Surrogate-model predictions

| Compound | Space group | Case | Method | Remark | Result |
|---|---|---|---|---|---|
| θ-Al2O3 | - | C on the O sublattice immediately neighbouring the P-on-Al substitution | surrogate HSE06 | shallow levels aren't counted | 0/-2 ionization level above the VBM 5.73 eV |
| diamond cubic Si | Fd-3m | Ga occupying one Si site next to Se at a site normally held by Si | estimated HSE06 | shallow levels aren't counted | transition level above valence band (+1/0) 0.97 eV |